Estimates, from a fitted model

ML-estimated bandgap [electronvolts]
ZnTe0.9O0.1: 1.75
Rb12Cu5Cl22: 1.98
Ho0.9Gd0.1NbO4: 4.87
KNdCdSe3: 2.44
Ga1.53Sb0.47Te0.15: 0.74
PF2: 5.83
Cu2ZnSn0.41Ge0.59S4: 1.83
KBi3Se5: 0.48
CsPbBr2.54Cl0.46: 2.45
Na2NbAgS4: 2.64
MnAsSe: 1.26
Cd3N2 (cadmium nitride): 0.41
Ba2Si0.9Sn0.1Se2S2: 2.97
Cs0.15K0.85Ge3: 0.93
Sr0.7Ca0.3Er2ZnO5: 4.86
AuSF: 1.95
Pb0.99Ca0.01S: 0.42
NaCo4P3O12: 3.64
Hf0.99Co0.01S2 [P-3m1]: 2.01
Cu6Hg3Ge11Te2Se18: 1.12
B5BaClH2O10Sr: 6.53
KBa2Nb3O10: 3.28
Li2Ba0.01Sr0.99GeS4: 3.73
CdSe0.9S0.1: 1.74